Estimated by a model fitted to DFT

surrogate hybrid DFT (HSE06) run on AlAs, iodine diffusing interstitially, +1 charge state finished: migration barrier = 1.37 eV
ML-hybrid DFT (HSE06) run on YF3 (space group Pnma), boron diffusing interstitially, orthorhombic, +3 charge state finished: migration barrier = 1.04 eV
estimated hybrid DFT (HSE06) run on CdTe (space group F-43m), Zr migration by the interstitial mechanism, zinc-blende, charge +4 finished: migration barrier = 1.51 eV
surrogate DFT (r2SCAN) run on HfO2 (space group P21/c), Pd migration by the interstitial mechanism, monoclinic, charge +3 finished: migration barrier = 3.55 eV
ML-DFT (r2SCAN) run on ZnO, molybdenum diffusing interstitially, neutral finished: migration barrier = 1.19 eV
ML-predicted DFT (r2SCAN) run on GeO2 (space group P4_2/mnm), iron–vacancy pair moving on the germanium sublattice, rutile, -3 charge state finished: migration barrier = 2.88 eV
ML-predicted hybrid DFT (HSE06) run on SiC (space group F-43m), cobalt diffusing interstitially, 3C, +1 charge state finished: migration barrier = 2.51 eV
ML-estimated hybrid DFT (HSE06) run on ZnS (space group F-43m), silicon diffusing interstitially, zinc-blende, -2 charge state finished: migration barrier = 1.07 eV
ML-hybrid DFT (HSE06) run on InP (space group F-43m), Cr migration by the interstitial mechanism, zinc-blende, charge +3 finished: migration barrier = 1.47 eV
ML-estimated hybrid DFT (HSE06) run on LiTaO3 (space group R3c), bismuth diffusing interstitially, rhombohedral, +5 charge state finished: migration barrier = 3.84 eV
estimated DFT (r2SCAN) run on ZnSe, phosphorus diffusing interstitially, neutral finished: migration barrier = 0.74 eV
estimated DFT (r2SCAN) run on Au, zirconium–vacancy pair moving on the gold sublattice finished: migration barrier = 0.95 eV